Note: every value here is a machine-learned estimate of the named method's result; none was calculated or measured. Some random noise has been added.

If ML-estimated hybrid DFT (HSE06) is used for a pair made of a substitutional manganese impurity at the silicon site and a substitutional zirconium impurity at the silicon site in zinc-blende SiGe (ordered arrangement of the alloy atoms), the resulting pair binding energy for neutral pair from neutral constituents (energy released on pairing) is 0.21 eV.
When a pair made of a substitutional copper impurity and vanadium in an interstitial position in elemental silicon is treated with ML-estimated hybrid DFT (HSE06), the association energy (neutral pair from neutral constituents, positive means attraction) is 2.3 eV.
Next is Pt(111)/Ta3N5(110) (pseudobrookite type) with 11.6 Al atoms per square nanometre between film and substrate (remark: this method failed its lab check), where ML-estimated r²SCAN+rVV10 puts the relaxed work of adhesion at about 2.15 J/m2.
ML-estimated DFT (r2SCAN) relaxed separation energy per unit area for the Au(001)/Nb2C(01-12) (anti-CdI2 type) junction incorporating 4.3 Mn atoms per square nanometre (remark: not checked against measurements): 3.1 J/m2.
The entry for the CuAu(101)/TiSi(210) (FeB type) interface after the addition of 8.9 B atoms per square nanometre (remark: this method has passed no lab check, and failed one on pairs that react) records the ML-estimated r²SCAN+rVV10 work of adhesion (energy per area to part the interface into relaxed surfaces, leaving the impurity where the energy is lower) as about 2.3 J/m2.
The predicted relaxed separation work for TaN-ended Ta2N(-12-11) (ε-Fe2N type) covered first with 2.9e14 atoms/cm² of S and then with Ag(111) (remark: not checked against measurements), using ML-estimated DFT (r2SCAN), is about 1.1 J/m2.
